Surrogate-model predictions

Within estimated HSE06, Sn at a site normally held by Si and Ti occupying one Si site side by side in hafnon, HfSiO4 is found to have a complex binding energy, Sn_Si(-2) + Ti_Si(-1) → Sn_Si–Ti_Si(-3) of -0.2 eV.

Within ML-HSE06, the 1NN complex of S at a site normally held by N with an interstitial Co atom in h-BN (P63/mmc) is found to have a complex binding energy, S_N(+1) + Co_i(0) → S_N–Co_i(+1) of 0.54 eV.

Within ML-HSE06, interstitial Cr paired with the Ni_i defect at nearest-neighbour distance in θ-Al2O3 (remark: shallow levels aren't counted) is found to have a transition level above valence band (+1/0) of 4.76 eV.

Within ML-HSE06, Cd on Ge's site next to F on O's site in argutite (GeO2) (remark: shallow levels aren't counted) is found to have a transition level below conduction band (+1/0) of 3.29 eV.

Within estimated r2SCAN, Fe_Si–V_Si pair in the +1 charge state in SiC (F-43m) (3C) is found to have a hopping barrier for long-range diffusion of 5.43 eV.

The Ca_Zr-Ca_Zr complex in Hf0.5Zr0.5O2 in hafnia's polar orthorhombic form, with Hf and Zr in alternate (001) planes was studied in ML-HSE06 (remark: shallow levels aren't counted), where its ε(+1/0) referenced to the valence band edge equals 0.51 eV.

A single N atom replacing O and a single Be interstitial side by side in cuprite Cu2O was studied in estimated HSE06, where its binding energy associated with N_O(-1) + Be_i(+1) → N_O–Be_i(0) equals 1.02 eV.

Substitutional carbon on the nitrogen sublattice next to a nickel atom at an interstitial site in wurtzite AlN (P63mc) was studied in ML-HSE06 (remark: shallow levels aren't counted), where its thermodynamic +1/0 level above the valence band equals 2.08 eV.

Ba at a site normally held by Zr directly beside Ca occupying one Zr site in monoclinic ZrO2 was studied in estimated HSE06 (remark: shallow levels aren't counted), where its ε(-2/-4) above the valence band maximum equals 2.27 eV.

Within ML-HSE06, S on the O sublattice immediately neighbouring Lu at a site normally held by Ga in beta-Ga2O3 (C2/m) is found to have a binding energy for E_F pinned at the host's own trapped hole's level of 0.2 eV.

N replacing a Ga atom next to interstitial Li in wurtzite GaN (P63mc) was studied in surrogate HSE06, where its binding energy (positive if they attract) (N_Ga(-1) + Li_i(+1) → N_Ga–Li_i(0)) equals 1.74 eV.

A single Ga atom replacing Zn directly beside the Ni interstitial in wurtzite ZnO was studied in estimated HSE06, where its pair binding energy (Ga_Zn(+1) + Ni_i(+2) → Ga_Zn–Ni_i(+3)) equals -1.23 eV.